# Surrogate-model predictions for possibly hypothetical materials (not simulated directly)

Calculations on the ZrMo₂/β-Ga₂O₃(100) contact with ML-r2SCAN meta-GGA yield an interfacial energy σ of -2.50 J/m2.
With an ML model of a dielectric-dependent hybrid+SOC, we obtain for K0.5Na0.5Ta0.75Nb0.25O3/KNbO3 on PrScO3(001) (remark: this method failed a lab check) a VBO (K₀.₅Na₀.₅Ta₀.₇₅Nb₀.₂₅O₃ − KNbO₃) of -0.13 eV.
Calculations on the YVS₄ homobilayer with ML-r2SCAN+rVV10 (remark: this method failed a lab check) yield a separation work of 0.253 J/m2.
With ML-r2SCAN+U, we obtain for Mg and Ba on each other's sites in SrMgBaF6 in P-31c (charge: 0) an energy required to interchange two atoms on nearby lattice sites of 2.47 eV.
Calculations on Ti5Mn4Sn in P4/mmm with ML-r2SCAN meta-GGA yield a shear elastic modulus of 54 GPa.
Calculations on the PtIr(114) surface in P4/mmm, No. 123 with ML-r2SCAN meta-GGA yield an E_vac − EF of 5.46 eV.
With ML-r2SCAN+rVV10 with HSE06 band edges, we obtain for monolayer ZrS₃ supported on Au(110) (remark: this method failed a lab check) a Schottky barrier height for electrons of 0.11 eV.
Calculations on the CaLa₄Co(100) surface in P2₁/m, No. 11 with ML-r2SCAN meta-GGA yield an E_surf of 0.60 J/m2.